Learned estimates of DFT results for real and hypothetical materials (not calculations)

[ML-r²SCAN+rVV10] amorphous hafnium magnesium oxynitride (Hf0.67Mg0.33O0.668N0.668) (remark: a learned potential made the glass): Young's modulus = 152 GPa
[ML-r2SCAN] amorphous aluminum gallium oxynitride (Al0.72Ga0.28O0.83N0.447) (remark: a learned potential made the glass): static dielectric constant = 10
[ML-DD-RSH-CAM] CuZn2InS4 in No. 121, Li_Zn (remark: further charges may be stable): transition level above valence band (+1/0) = 0.6 eV
[ML-r2SCAN] AlTiTaN4 in Pmc21, (110) surface: surface energy = 1.5 J/m²
[ML-r2SCAN] HfSe in P4/mmm, (103) surface: adsorption energy of S by r2SCAN = -2.8 eV
[ML-r2SCAN] W in Pm-3n, dilute Au solute: heat of solution from its element = 1.4 eV
[ML-r²SCAN+rVV10 with HSE06 band edges] Lu2Si2O7(010) (C2/m)/BaS(100) (Fm-3m) junction: valence offset (film less substrate) = -1.9 eV
[ML-r2SCAN] WIn2O6 in No. 2: electronic permittivity = 4.9
[ML-r2SCAN] La31Y in Pm-3m: shear modulus = 15 GPa
[ML-r2SCAN] amorphous SiO2/HfO2 gate stack with 50% C–50% Yb oxide dipole layer (remark: a learned potential made the glass; this method failed a lab check; the HfO2 is largely crystalline): threshold shift = -0.29 V
[ML-HSE06, on the structure from r²SCAN+U] BiFe2CrO6 in R3: electronic permittivity = 6.3
[ML-r2SCAN] Ba122 in No. 139, Va_Fe^0, Fe-rich growth conditions: formation energy = 0.7 eV